Estimated by a model fitted to DFT

{"formula": "film of tetragonal germanium dioxide (100) on barium zirconate (110)", "xc": "ML-predicted r²SCAN+rVV10", "work of separation per unit area [J/m^2]": 1.7}
{"formula": "Pnma CaH2(100) on P2/c InTaO4(11-1)", "xc": "ML-predicted r²SCAN+rVV10", "work of separation per unit area [J/m^2]": 1.8}
{"formula": "film of scandium oxysulfide (0001) on cubic carbon(110)", "xc": "ML-predicted r²SCAN+rVV10", "work of separation per unit area [J/m^2]": 1.4}
{"formula": "film of LaCd(100) on aluminum carbide (0001)", "xc": "ML-predicted r²SCAN+rVV10", "remark": "this method failed a lab check: work of separation", "work of separation per unit area [J/m^2]": 1.4}